## Ca3GaGe2Pd3 [P-62m]
ML-r2SCAN+rVV10 results
predicted VBM–CBM gap: 0.00 eV

## BL CoI
ML-r2SCAN+rVV10 results
remark: this method failed a lab check
work of separation W_sep: 0.259 J m-2

## CuGa2Ni3 [P4/mmm]
ML-r2SCAN results
predicted VBM–CBM gap: 0.00 eV

## NiPd3S4Te4 [P3m1]
ML-r2SCAN+rVV10 results
G-modulus: 23.6 GPa

## P3121 BeF2(10-11) on P63/mmc BaAgP(10-10), fit 2
ML-r2SCAN+rVV10 with HSE06 band edges results
valence-band offset (BeF2 minus BaAgP): -7.25 eV

## InAsSb (75% Sb)/AlSb heterojunction, (001) orientation, at the in-plane lattice constant of GaSb
ML-HSE06 with spin–orbit coupling results
remark: this method failed a lab check
valence-band offset (InAs0.25Sb0.75 minus AlSb): 0.54 eV

## Bi2FePd [R-3m]
ML-r2SCAN results
G-modulus: 23.8 GPa

## Nd4O9Sr3 (33-1) surface [Cc], from the bulk band edges
ML-HSE06 results
remark: 4f levels left out
ionization energy: 5.27 eV

## amorphous Nb0.52B0.48O2.02
ML-r2SCAN results
remark: a learned potential made the glass
static k value: 12.5

## InS3Si (010) surface [Pc]
ML-r2SCAN results
γ_surf: 0.22 J m-2

## Cr3Ru3SnTe14 [Cmmm]
ML-HSE06 results
predicted VBM–CBM gap: 0.00 eV

## β-Al1.5In0.25Ga0.25O3/β-AlIn0.5Ga0.5O3 heterojunction, (010) orientation, at the in-plane lattice constant of β-Al0.5Ga1.5O3
an ML model of a dielectric-dependent hybrid with spin–orbit coupling results
remark: this method failed a lab check
conduction-band offset (β-AlIn0.5Ga0.5O3 minus β-Al1.5In0.25Ga0.25O3): -1.01 eV

## InMgO5P [P-1]
ML-r2SCAN, quasi-harmonic to first order results
mean linear thermal expansion coefficient at room temperature from r2SCAN: 7.7 ×10⁻⁶ K⁻¹

## amorphous La60Mo40 oxynitride with 30% N
ML-r2SCAN+rVV10 results
remark: a learned potential made the glass
modulus of elasticity in tension: 76 GPa

## LaCu2 on a Si(111) substrate, with interfacial Cl
ML-r2SCAN with HSE06 band edges results
remark: this method failed a lab check
n-type SBH: 0.46 eV

## NbN(100)/ML SnS2 contact
ML-r2SCAN+rVV10 results
ideal work of separation (unrelaxed): 2.91 J m-2

## amorphous Co0.83H0.17 (density 2.206 g/cm³)
ML-r2SCAN+rVV10 results
remark: a learned potential made the glass
formation energy E_f: 0.23 eV atom⁻¹

## Re3Si (110) surface [Pm-3n]
ML-r2SCAN+rVV10 results
γ_surf: 2.60 J m-2

## Al3LaPd2 [P6/mmm], Pd_La + La_Pd antisite pair, charge: 0
ML-r2SCAN results
formation energy of a pair of neighbouring anti-site defects: 3.77 eV

## Sr3SiO [Imma]
ML-HSE06 results
ε_inf: 11.6

## Ga2GeMgN4 [I-42m], Ge(Ga)
ML-r2SCAN with HSE06 band edges results
remark: further charges may be stable
ε(+1/0) − Ev: 3.46 eV

## Cu4Mg [I4/m]
ML-r2SCAN, quasi-harmonic to first order results
mean linear thermal expansion coefficient at room temperature from r2SCAN: 16.7 ×10⁻⁶ K⁻¹

## monolayer InSe on Pb(111)
ML-r2SCAN+rVV10 results
ideal work of separation (unrelaxed): 0.35 J m-2

## NSb2Sr4 [I4/mmm]
ML-r2SCAN+rVV10 results
G-modulus: 23.2 GPa

## CdS2 [C2/c]
ML-GW (G₀W₀@r2SCAN) results
predicted VBM–CBM gap: 2.31 eV

## Bi9La6O10Pb30 [Amm2]
ML-r2SCAN+rVV10 results
bulk modulus K: 45.3 GPa

## Cu3TaS4(110) [P-43m]/ScTaO4(110) [P2/c]
ML-r2SCAN+rVV10 results
remark: this method failed a lab check
W_sep: 0.80 J m-2

## Au2BaGa5 [Immm]
ML-r2SCAN results
plasma energy: 4.98 eV

## AcCsH2N2 [P-1]
ML-r2SCAN results
clamped-ion permittivity ε∞ computed with the r2SCAN functional: 4.36

## Au5BaSn2 [Immm]
ML-r2SCAN results
ΔEf: -0.37 eV atom⁻¹

## amorphous silicon calcium yttrium oxynitride (Ca/(Si+Ca+Y) = 0.37, Y/(Si+Ca+Y) = 0.2, N/(N+O) = 0.24)
ML-r2SCAN+rVV10 results
remark: a learned potential made the glass
modulus of elasticity in tension: 96 GPa

## BeCu2GeSe4 [P-1]
ML-r2SCAN results
average linear thermal expansivity at room temperature: 10.4 ×10⁻⁶ K⁻¹